Surrogate-model predictions

formula & functional & remark & work of separation [J m⁻²] \\
\hline
Cu2GeTe3 (121) (Imm2)/NiGe (001) (Pnma) stack & ML-predicted r²SCAN+rVV10 & - & 1.25 \\
WN (10-10) (P-6m2)/PrOI (001) (P4/nmm) stack & ML-predicted r²SCAN+rVV10 & this method failed a lab check: work of separation & 0.28 \\